Machine-learning estimates, not calculations

{"compound": "Ni3P(100) [I-4]/ZrTe(10-10) [P-6m2] junction", "method": "estimated r²SCAN+rVV10", "work of separation (WoS) [J/m2]": 1.4}
{"compound": "LuNbO4(010) [C2/c]/CdP2(010) [Pna21] junction", "method": "estimated r²SCAN+rVV10", "work of separation (WoS) [J/m2]": 0.5}
{"compound": "Pm-3m MgPd(111) on I4/m Ga2Te5(101)", "method": "estimated r²SCAN+rVV10", "remark": "this method failed a lab check: work of separation", "work of separation (WoS) [J/m2]": 1.8}
{"compound": "SrRuO3(010) [Pnma]/CoAl2O4(100) [Fd-3m] junction", "method": "estimated r²SCAN+rVV10", "remark": "this method failed a lab check: work of separation", "work of separation (WoS) [J/m2]": 2.4}
{"compound": "VH2(111) [Fm-3m]/Ba4Ta2O9(0001) [P63/m] junction", "method": "estimated r²SCAN+rVV10", "remark": "this method failed a lab check: work of separation", "work of separation (WoS) [J/m2]": 0.4}
{"compound": "Cu3Al(100) [Pmmn]/Cu(100) [Fm-3m] junction", "method": "estimated r²SCAN+rVV10", "work of separation (WoS) [J/m2]": 3.2}
{"compound": "Fm-3m Co(110) on Pm-3m ScF3(100)", "method": "estimated r²SCAN+rVV10", "remark": "this method failed a lab check: work of separation", "work of separation (WoS) [J/m2]": 0.4}
{"compound": "YAg(100) [Pm-3m]/MgAl2O4(100) [Fd-3m] junction", "method": "estimated r²SCAN+rVV10", "remark": "this method failed a lab check: work of separation", "work of separation (WoS) [J/m2]": 2.6}
{"compound": "TaP(103) [I41md]/MgCu2(110) [Fd-3m] junction", "method": "estimated r²SCAN+rVV10", "work of separation (WoS) [J/m2]": 2.5}
{"compound": "YPt2(110) [Fd-3m]/Ru2Si(001) [Pnma] junction", "method": "estimated r²SCAN+rVV10", "work of separation (WoS) [J/m2]": 3.9}
{"compound": "ScRh3(110) [Pm-3m]/HfC(100) [Fm-3m] junction", "method": "estimated r²SCAN+rVV10", "work of separation (WoS) [J/m2]": 3.2}
{"compound": "Fm-3m Ni(110) on Pm-3n V3Sb(110)", "method": "estimated r²SCAN+rVV10", "work of separation (WoS) [J/m2]": 5.4}